Machine-learning estimates, not calculations

| Compound | Space group | Case | Functional | Binding energy (positive if they attract) (Fermi level at mid-gap) [eV] |
|---|---|---|---|---|
| β-Ga2O3 | C2/m | Be on Ga's site next to C on Ga's site | surrogate HSE06 | 0.62 |